Estimated by a model fitted to DFT

compound	functional	remark	ideal work of separation (W_sep) [J/m^2]
cubic ZrB12 (110) deposited on skutterudite IrSb3 (110)	estimated r2SCAN+rVV10	this method failed a lab check: work of separation	2.3
R-3c RhF3(01-12) on Fm-3m Rb2PbCl6(100)	estimated r2SCAN+rVV10	-	0.72
rhombohedral B (10-11) deposited on orthorhombic OsP2 (010)	estimated r2SCAN+rVV10	-	3.74
cubic InSb (111)A deposited on hexagonal SrAgP (0001)	estimated r2SCAN+rVV10	-	1.16